Machine-learning estimates for possibly hypothetical materials

orthorhombic CHRbN$_{2}$ (space group P2$_{1}$2$_{1}$2$_{1}$, #19), (001)-oriented surface, from the bulk band edges | ML-r2SCAN+rVV10 | ionization energy 4.9 eV